Surrogate-model predictions:

Nb4Mn5O12 (C2/c)
functional: ML-r2SCAN+U shifted to the HSE06 gap
ideal solar cell efficiency for a 0.5 μm thick absorber with direct absorption only: 23.4 %

TlCdRhH6 (P312)
functional: ML-r2SCAN
predicted Eg^dir: 2.21 eV

P63/mcm Ti5Si3(10-10) on R-3m Bi4Te3(01-15)
functional: ML-r2SCAN+rVV10
interface dipole (ID): -0.82 eV

Ra4Sr2FeCo2Sb3O18 (P21)
functional: ML-r2SCAN+U
gap to the next-higher conduction band in the same spin channel: 0.03 eV